Predictions of a model fitted to DFT for possibly hypothetical materials.

Compound & Space group & Theory & Result \\
\hline
AmCo2GeN (112) surface & Cmcm & ML-DFT-r2SCAN & surface energy 1.3 J/m2 \\
Nd2Tc2O7 & Fd-3m & ML-r2SCAN and HSE06 & static dielectric constant 20 \\
MnNb6Ru & I4/mmm & ML-DFT-r2SCAN & bulk modulus 178 GPa \\
Ag6NbSe8Ta & Cm & ML-r2SCAN and r2SCAN+rVV10 & electronic permittivity 5.5 \\
AgNdO12PTa3 & I4mm & ML-DFT-r2SCAN & electron effective mass 0.8 m_e \\
Fe3PdRh & I4mm & ML-DFT-r2SCAN & estimated band gap 0.0 eV \\
BrCl5Mg3O3Pd3 (101) surface & I4_1/amd & ML-DFT-r2SCAN & surface energy 0.5 J/m2 \\
1L SnS supported on Ru(0001) & - & ML-r2SCAN+rVV10 & unrelaxed work of separation 2.3 J/m² \\